Estimates, from a fitted model

For each compound: ML-estimated lattice constant a [Å]; ML-estimated enthalpy of formation ΔH_f [eV/atom]
ErGa4CoGe2 (space group R-3m) is 4.130, -0.43
HfTaTiNbC4 (space group Fm-3m) is 4.486, -0.93
LiK4CoS4 (space group I4_1/a) is 8.97, -1.22
Sm2Cr3Cu9P7 (space group P-6) is 9.94, -0.55
Mn0.6435Al0.0065Ge1.07Bi1.99Te5 (space group P-3m1) is 4.310, -0.24
PrCo4P12 (space group Im-3) is 8.18, -0.59
KAu7 (space group R-3m) is 7.37, -0.12
Ni2O3 (space group P-4c2) is 6.007, -1.00
PdAg2F6 (space group R-3) is 6.074, -1.32
RhCo7 (space group Fm-3m) is 4.552, -0.01
Al1.35Sb0.4275P0.1425Pt (space group Pa-3) is 7.73, -0.81
KTi2YO6 (space group P4mm) is 4.025, -3.34
Sr4P6N12S (space group I-43m) is 9.00, -1.20
Ce23In4Co7 (space group P6_3mc) is 11.17, -0.32
HfTaV (space group Im-3m) is 3.667, -0.05
IF (space group P6_3mc) is 5.493, -0.85